Estimates for ideal, clean interfaces

cubic NbRh3(111)/cubic KMgF3(110) | estimated r2SCAN+rVV10 (remark: this method failed a lab check: work of separation) | interface separation energy: 0.74 J m⁻²
Ga(010) bonded to NaF(110) | estimated r2SCAN+rVV10 (remark: this method failed a lab check: a work of adhesion's change between two substrates) | work of interfacial separation per unit area: 0.35 J m⁻²
P-31m Ta2N(0001) on P63/mmc Hf(0001) | estimated r2SCAN+rVV10 | interface separation energy: 5.61 J m⁻²
cubic CoSi(100)/hexagonal SrCuAs(10-12) | estimated r2SCAN+rVV10 (remark: this method failed a lab check: work of separation) | interface separation energy: 1.78 J m⁻²
P63/mmc V2AlC(0001) on I4/m Ti5Se4(110) | estimated r2SCAN+rVV10 | interface separation energy: 2.51 J m⁻²
cubic LuN(100)/cubic SrO(100) | estimated r2SCAN+rVV10 | interface separation energy: 0.55 J m⁻²
tetragonal MoO2(100)/cubic Al(111) | estimated r2SCAN+rVV10 | interface separation energy: 2.39 J m⁻²
tetragonal Ti5Se4(110)/cubic NdCd(100) | estimated r2SCAN+rVV10 | interface separation energy: 1.65 J m⁻²
trigonal MgI2(0001)/rhombohedral Bi2Se3(0001) | estimated r2SCAN+rVV10 | interface separation energy: 0.23 J m⁻²
P63/mmc CuS(0001) on Pm-3m YPd3(111) | estimated r2SCAN+rVV10 | interface separation energy: 2.14 J m⁻²
Pnma TiB(210) on Fm-3m TaN(100) | estimated r2SCAN+rVV10 | interface separation energy: 4.24 J m⁻²
Ce(001) bonded to PtCoO2(11−20) | estimated r2SCAN+rVV10 (remark: this method has passed no lab check, and failed one on pairs that react) | work of interfacial separation per unit area: 4.6 J m⁻²
tetragonal CuAl2(110)/tetragonal Nb4N5(100) | estimated r2SCAN+rVV10 | interface separation energy: 2.17 J m⁻²
AgMg(110) bonded to V-terminated VB2(0001) | estimated r2SCAN+rVV10 (remark: this method has passed no lab check, and failed one on pairs that react) | work of interfacial separation per unit area: 3.23 J m⁻²
orthorhombic V3B4(001)/hexagonal Ru(10-10) | estimated r2SCAN+rVV10 | interface separation energy: 5.6 J m⁻²
Sr(111) on ZrO2(001) (tetragonal zirconia structure) | estimated r2SCAN+rVV10 (remark: this method failed a lab check: a work of adhesion's change between two substrates) | work of interfacial separation per unit area: 1.38 J m⁻²
Fm-3m BaTe(100) on F-43m GaP(110) | estimated r2SCAN+rVV10 | interface separation energy: 0.38 J m⁻²
hexagonal NiAs(10-10)/monoclinic ScNbO4(110) | estimated r2SCAN+rVV10 (remark: this method failed a lab check: work of separation) | interface separation energy: 0.61 J m⁻²
hexagonal Ti(10-10)/cubic YP(100) | estimated r2SCAN+rVV10 | interface separation energy: 2.48 J m⁻²
hexagonal Re(0001)/hexagonal ThIr5(0001) | estimated r2SCAN+rVV10 | interface separation energy: 5.93 J m⁻²
rhombohedral PtCoO2(0001)/tetragonal Ta5Si3(110) | estimated r2SCAN+rVV10 | interface separation energy: 7.05 J m⁻²
hexagonal Lu(10-10)/cubic TaIr3(100) | estimated r2SCAN+rVV10 | interface separation energy: 5.38 J m⁻²
cubic Cu(111)/tetragonal Mo3B2(100) | estimated r2SCAN+rVV10 | interface separation energy: 4.01 J m⁻²
C2/m In2Si2O7(110) on Pnma BaH2(100) | estimated r2SCAN+rVV10 | interface separation energy: 1.75 J m⁻²
Fm-3m LaSe(100) on R-3m As(0001) | estimated r2SCAN+rVV10 | interface separation energy: 0.9 J m⁻²
cubic LuS(100)/tetragonal MnPt(001) | estimated r2SCAN+rVV10 | interface separation energy: 2.2 J m⁻²
Cmcm ScGe2(010) on C2/m Ni3Sn4(001) | estimated r2SCAN+rVV10 | interface separation energy: 2.06 J m⁻²
cubic ThTe(110)/cubic RuSi(110) | estimated r2SCAN+rVV10 (remark: this method failed a lab check: work of separation) | interface separation energy: 2.53 J m⁻²
hexagonal Tl(0001)/orthorhombic Ti3B4(001) | estimated r2SCAN+rVV10 | interface separation energy: 1.86 J m⁻²
cubic Nb(110)/orthorhombic Cu3Sn(100) | estimated r2SCAN+rVV10 | interface separation energy: 3.38 J m⁻²
trigonal CaI2(0001)/orthorhombic Sc2S3(001) | estimated r2SCAN+rVV10 | interface separation energy: 0.26 J m⁻²
Fd-3m MgCu2(100) on I-4 Zr3Te(100) | estimated r2SCAN+rVV10 | interface separation energy: 2.49 J m⁻²